At the ML-DFT (r2SCAN) level, ScSiGe3B3S12 in P21, No. 4 shows an incompressibility of 18.3 GPa.
At the ML-r²SCAN+rVV10 level, C26H26O8 in P-1, No. 2 shows an incompressibility of 14.3 GPa.
According to ML-DFT (r2SCAN), LaY4Ag intermetallic in P4/mmm, No. 123 has an incompressibility of 41.2 GPa.
At the ML-DFT (r2SCAN) level, NbRhIr2 intermetallic in P4/mmm, No. 123 shows an incompressibility of 323 GPa.